Surrogate-model predictions for real and hypothetical materials.

| formula | symmetry | theory | ε_inf |
|---|---|---|---|
| Li5Be2Cd3InO9 | C2/m | ML-r2SCANh | 3.61 |